Estimates, from a fitted model

Columns: ML-estimated coefficient of thermal conductivity [W/m·K]; ML-estimated indentation hardness [GPa]
InCoSiRhO6 | 3.98 10
ordered LiSe0.5S1.5 | 1.65 1.7
Mg0.96Zn0.04O | 20.3 9
PdSiS3 | 8.3 2.1
CuBiSeCl2 | 0.82 0.9
Mg(InTe2)2 (I-4) | 1.35 1.5
strontium nitride | 2.41 3.4
Al2TiSe3 | 2.24 2.8